Estimates, from a fitted model

Columns: ML-estimated formation enthalpy [eV/atom]; ML-estimated hardness [GPa]; ML-estimated volume per atom [Å³]; ML-estimated characteristic Debye temperature [K]; ML-estimated thermal conductivity [W m⁻¹ K⁻¹]
Sm4TbTe (Pbam) = -0.58, 1.76, 31.6, 180, 1.85
Co2SiO5 = -1.96, 10.2, 10.34, 570, 7.0
La3Si5 = -0.75, 5.1, 22.3, 360, 12.7
ErSCl = -2.47, 2.25, 26.2, 220, 3.15
Al7Ni3 = -0.46, 8.2, 14.18, 550, 53
GdSiNiHO5 = -2.62, 7.9, 10.35, 510, 3.16
AgGe (Pnma) = 0.09, 2.19, 18.55, 230, 26.9
Pt2ZrGa = -0.96, 4.42, 16.59, 180, 8.9